Estimates, from a fitted model

# ML-estimated atomic volume [Å³]; ML-estimated characteristic Debye temperature [kelvin]; ML-estimated modulus of compression [GPa]; ML-estimated enthalpy of formation ΔH_f [eV/atom]
Pd₀.₀₉Ni₂.₉₁Ga₇: 14.85 365 116 -0.32
Y₂TeS₃O₁₂: 14.56 320 40.7 -2.19
Ba3Sn2As3.76P0.24: 32.2 215 40.2 -0.92
TaInBa₄Se₈: 30.4 180 36.5 -1.70
ScGe2Ni: 15.86 370 115 -0.68
Ni₉K₃Si₂I₂₉: 34.2 124 15.5 -0.50
Ti₂Na₂O₅ [C2/m]: 12.77 517 84 -2.90
La₅Si₂.₈₅C₀.₁₅N₉: 14.48 420 132 -1.61
Ag₂CuYKO₄: 15.01 288 77 -1.60
Cs6MnO4 [P63mc]: 28.1 136 24.0 -1.41
MnDyNaAs₂H₂O₇: 12.95 341 63 -1.95
Ho₉P₅O₅: 18.90 330 108 -2.71
Ca4EuY3O10: 14.28 474 118 -3.60
Cd₆Eu₁₁As₁₂: 26.9 222 49.8 -1.09
Cd₄AlSe₈: 25.8 192 45.5 -0.63
PdAs: 16.76 240 120 -0.40
PdGa₃Sm: 18.56 282 94 -0.76
Co₃H₂₀Cr₁₆O₁₈: 8.59 531 92 -1.16
CVO3: 9.48 589 131 -1.98
C4Er3Ru: 13.49 414 165 -0.56
GdAs₁₂Os₄: 18.17 345 149 -0.41
InCsTe₂O₈ [P3̄m1]: 17.02 264 43.6 -1.44
Ba₂K₂B₁₀H₂Se₁₉: 24.6 165 16.4 -0.58
KSc2Cd2Fe3Si7: 16.69 427 98 -0.36